Surrogate-model predictions

[ML-r²SCAN+rVV10] Cmcm Hf3AlN(001) on I4/mcm Ir3Si(110): work of separation = 6.12 J m-2
[ML-r²SCAN+rVV10] film of Pt(111) on LiYF4(112) (remark: this method failed a lab check: a work of adhesion's change between two substrates): work of separation = 0.52 J m-2
[ML-r²SCAN+rVV10] cubic ScPtSb(110)/orthorhombic GeSe(001) interface: work of separation = 1.01 J m-2
[ML-r²SCAN+rVV10] I41/amd YSi2(001) on Pm-3m CoAl(110): work of separation = 3.28 J m-2